Rough figures, taken from calculations and perturbed at random

Q: What does approximate HSE06 give for Ga in place of one Si atom paired with Mg on the Si site in α-quartz SiO2 [P3221]?
A: The -1/-2 thermodynamic level (from VBM) is 3.63 eV.

Task: estimate the approximate HSE06 result for substitutional Y on the Hf site in the first coordination shell of N on the O sublattice in HfZrO4 [Pc] (an ordered alloy) (remark: N_O–Y_Hf(+1) is lower with its parts further apart).
Answer: transition level above valence band (+2/+1) 2.21 eV

Task: estimate the approximate HSE06 result for the nearest-neighbour pair of Ca substituting for Al and the Zn_Al substitutional defect in α-Al2O3 [R-3c].
Answer: ε(-1/-2) − E_V 1.98 eV

Task: estimate the approximate HSE06 result for a nearest-neighbor pair of a missing oxygen atom and scandium in place of one hafnium atom in monoclinic HfO2.
Answer: transition level above valence band (0/-1) 4.74 eV

Q: What does approximate HSE06 give for O in place of one N atom next to Ti replacing an Al atom in 2H-AlN?
A: The transition level above valence band (+1/0) is 4.08 eV.

Q: What does approximate HSE06 give for Cu at a Zn site in wurtzite ZnO [P63mc]?
A: The position of the +1/0 level above the VBM is 0.43 eV.